amorphous ZnO–ZrO2–GeO2 (66 mol% ZnO, 18 mol% ZrO2, 16 mol% GeO2) by ML-r²SCAN with HSE06's shift (remark: a learned potential made the glass; this method failed a lab check) -> refractive index at 633 nm 1.986
amorphous SiO2–SnO2 (51 mol% SiO2, 49 mol% SnO2) by ML-r²SCAN with HSE06's shift (remark: a learned potential made the glass; this method failed a lab check) -> refractive index at 633 nm 1.734
amorphous GeO2–Al2O3 (68.4 mol% GeO2, 31.6 mol% Al2O3) by ML-r²SCAN with HSE06's shift (remark: a learned potential made the glass; this method failed a lab check) -> refractive index at 633 nm 1.712
amorphous Cs57Al26Ca17 oxide by ML-r²SCAN with HSE06's shift (remark: a learned potential made the glass; this method failed a lab check) -> refractive index at 633 nm 1.811
amorphous H47C25B14N14 at 1.889 g/cm³ by ML-r²SCAN with HSE06's shift (remark: a learned potential made the glass; this method failed a lab check) -> refractive index at 633 nm 1.969
amorphous SiO2–B2O3–Al2O3 (69.3 mol% SiO2, 17.6 mol% B2O3, 13.1 mol% Al2O3) by ML-r²SCAN with HSE06's shift (remark: a learned potential made the glass; this method failed a lab check) -> refractive index at 633 nm 1.483
amorphous Sr79Y21 oxide by ML-r²SCAN with HSE06's shift (remark: a learned potential made the glass; this method failed a lab check) -> refractive index at 633 nm 1.890
amorphous Li2O–SiO2–HfO2 (34.2 mol% Li2O, 55 mol% SiO2, 10.7 mol% HfO2) by ML-r²SCAN with HSE06's shift (remark: a learned potential made the glass; this method failed a lab check) -> refractive index at 633 nm 1.610